Learned estimates of DFT results for materials that may not exist (not first-principles results)

When N on O's site in Lu(SeO3)F [P21/m] is calculated with ML-HSE (remark: further charges may be stable), the (+/0) thermodynamic transition level above the valence band edge is 1.8 eV.
We ran ML-r2SCAN with HSE06 band edges on a Cl-for-O substitution in TlHPbO2 [Pnna, orthorhombic] (remark: further charges may be stable) and found that its (+/0) thermodynamic transition level above the valence band edge is 2.5 eV.
When a vanadium-for-Gd substitution in Gd2O3 [P-3m1, trigonal] is calculated with ML-r2SCAN with HSE06 band edges (remark: further charges may be stable), the (+/0) thermodynamic transition level above the valence band edge is 2.9 eV.
When Ho on Cd's site in Cu2CdGeSe3S [Cm] is calculated with ML-HSE (remark: further charges may be stable; 4f levels left out), the (+/0) thermodynamic transition level above the valence band edge is 1.0 eV.